At the ML-r²SCAN+rVV10 with HSE06 band edges level, the Gd2O3(110) [Ia-3]/ZnSe(110) [F-43m] heterojunction (remark: 4f levels left out) shows a valence offset (film less substrate) of -1.91 eV.
According to ML-r²SCAN+rVV10 with HSE06 band edges, monolayer MoS2 on NbC(100) (remark: this method failed a lab check) has an electron barrier of 0.19 eV.
According to ML-RPBE, a Zr5AlSi3(10-10) slab (space group P63/mcm) has an adsorption energy of H by RPBE of -0.83 eV.
At the ML-r²SCAN+rVV10 with HSE06 band edges level, the Y2C3(110) [I-43d]/TbN(100) [Fm-3m] interface (remark: this method failed a lab check; 4f levels left out) shows an electron barrier of -0.37 eV.
According to ML-r²SCAN, La2Ni2Ag (space group Cmmm) has a shear modulus of 17.8 GPa.
At the ML-r²SCAN level, LaAuSn (space group P63mc) shows a phonon-limited resistivity at 300 K of 77 μΩ cm.
At the ML-r²SCAN with HSE06 band edges level, Li on Zn's site in Cd3ZnS4 (space group P-43m) (remark: further charges may be stable) shows a transition level above valence band (0/-1) of 0.23 eV.
At the ML-r²SCAN, with HSE06's ε∞ level, Ho2ZrO5 (space group Cmcm) shows a static dielectric constant of 11.8.